Estimates for ideal, clean interfaces

estimated r²SCAN+rVV10 run on Pnma Ni2Ge(100) on Pm-3n Nb3Pt(110) finished: work of separation = 4.13 J/m²
estimated r²SCAN+rVV10 run on α-Ga(001) on top of cubic CoAl(100) finished: work of separation = 4.9 J/m²
estimated r²SCAN+rVV10 run on Fddd BaAu2P4(001) on P3121 Se(10-10) finished: work of separation = 0.38 J/m²
estimated r²SCAN+rVV10 run on hexagonal PdTe(10-10) on top of tetragonal Pd4S(100) finished: work of separation = 2.18 J/m²
estimated r²SCAN+rVV10 run on hexagonal ZrB2(0001) on top of body-centered cubic K(110) finished: work of separation = 1.48 J/m²
estimated r²SCAN+rVV10 run on R-3m CuAlO2(01-12) on Cmcm CsCuO(110) finished: work of separation = 0.46 J/m²
estimated r²SCAN+rVV10 run on face-centered cubic Al(110) on top of hexagonal PrBr3(10-11) (remark: this method failed a lab check: work of separation) finished: work of separation = 0.34 J/m²
estimated r²SCAN+rVV10 run on monoclinic Pt5Se4(001) on top of ε-Cu15Si4(110) finished: work of separation = 2.11 J/m²
estimated r²SCAN+rVV10 run on RuAl(110) on LiAlO2(100) (γ-LiAlO2 structure) (remark: this method failed a lab check: a work of adhesion's change between two substrates) finished: work of separation = 0.63 J/m²
estimated r²SCAN+rVV10 run on cubic LaRh2(111) on top of face-centered cubic Pt(111) finished: work of separation = 3.77 J/m²
estimated r²SCAN+rVV10 run on cubic ThO2(110) on top of cubic CdF2(110) finished: work of separation = 2.23 J/m²
estimated r²SCAN+rVV10 run on body-centered cubic W(100) on top of cubic BaS(100) (remark: this method failed a lab check: work of separation) finished: work of separation = 1.43 J/m²